Throughout this document, values are a machine-learned model's estimates of what the named functional would produce, not calculations or measurements. Some random noise has been added.

With exchange and correlation described by ML-estimated r2SCAN+rVV10, the work of separation (relaxed, with the impurity staying on whichever surface gives the lower energy) for Sb(0001) on ruthenium diboride-type RuB2(110) with 1.1e15 C atoms per square centimetre between them (remark: this method has passed no lab check, and failed one on pairs that react) is about 0.32 J m⁻².
The value we adopt for the ML-estimated HSE06 binding energy (positive if they attract) (between neutral defects) of the S-Sc pair (S$_{\mathrm{i}}$–Sc$_{\mathrm{Si}}$) in zinc-blende Si$_{0.5}$Ge$_{0.5}$ (atomically ordered alloy) is 1.84 eV.
For a single H adatom adjacent to one Ca atom in place of a host Mo atom in MoS2 monolayer, we find the ML-estimated HSE06 neutral-pair binding energy (positive when the pair is more stable than its separate neutral parts) to be 1.7 eV.
For the work of separation (relaxed, with the impurity staying on whichever surface gives the lower energy) for the Ru(0001)/rock salt-type ZrC(110) interface with an amount of Cr equivalent to 0.60 ML (remark: not checked against measurements), the ML-estimated r2SCAN value is 4.42 J m⁻².
We report the ML-estimated HSE06 binding energy (positive if they attract) (between neutral defects) for a substitutional Bi impurity at the Ge site next to a substitutional Cd impurity at the Ge site (BiGe–CdGe) in zincblende Si$_{0.5}$Ge$_{0.5}$ (an ordered alloy) as 1.2 eV.
Going by ML-estimated r2SCAN+rVV10, the relaxed separation work for an interface holding Al at a dose of 8.9e14 cm^-2 between Pt(111) and HfO2(101) (tetragonal zirconia type) (remark: this method failed a lab check: a work of adhesion's change between two substrates) should be about 1.7 J m⁻².
For the energy of segregation (dopant at the optimal interface site minus dopant in the semiconductor) for one Zn atom in an interstitial position at the interface of Si(111) with an overlayer of CuZn (relaxed from COD 9008814) (remark: an idealized interface), the ML-estimated r2SCAN value is -1.61 eV.
ML-estimated r2SCAN puts the segregation energy (final minus initial energy as the dopant leaves the semiconductor interior for the best interface site) for one B atom in place of a host Si atom at the interface between Rh and SiGe(100) (remark: an idealized interface) at -0.22 eV.
ML-estimated HSE06 pair binding strength (energy by which the neutral pair lies below its separate neutral constituents) for the Mo monovacancy next to the Br-on-Se substitution in MoSe2 monolayer: about 2.24 eV.
As for the Au_i defect at an interface site in the Y5Sn3/Si(100) stack (remark: an idealized interface), the segregation energy (final minus initial energy as the dopant leaves the semiconductor interior for the best interface site) with ML-estimated r2SCAN comes out at -2.1 eV.
Applied to a nearest-neighbor Ca_Si–Cd_Si pair in diamond cubic Si, ML-estimated HSE06 gives the Eb (> 0 is attractive) for neutral pair from neutral constituents as 1.8 eV.
System: the Br-on-Se substitution and the Al adatom on neighbouring sites in WSe2 monolayer; functional: ML-estimated HSE06; pair binding strength (energy by which the neutral pair lies below its separate neutral constituents): 1.2 eV.
For the best-site segregation energy (interface minus semiconductor interior) of the Lu/Si(111) interface with one B atom in place of a host Si atom (remark: an idealized interface), ML-estimated r2SCAN yields -1.0 eV.
Checked the ML-estimated r2SCAN energy of segregation (dopant at the optimal interface site minus dopant in the semiconductor) for Pt at an interstitial site at the Si(100) face beneath a layer of NiSb (remark: an idealized interface) and got -2.5 eV.
ML-estimated r2SCAN impurity-modified work of separation for the Ag(111)/ZrO2-terminated cubic perovskite-type BaZrO3(001) junction incorporating S at a coverage of 1 ML (remark: not checked against measurements): 0.3 J m⁻².
Next is a vacancy decorated with two Si and one Se on adjacent substitutional sites in diamond-cubic Ge (Fd-3m), where ML-estimated HSE06 puts the vacancy-dopant cluster binding energy (amount by which the neutral cluster lies below all its isolated neutral parts) at 2.77 eV.
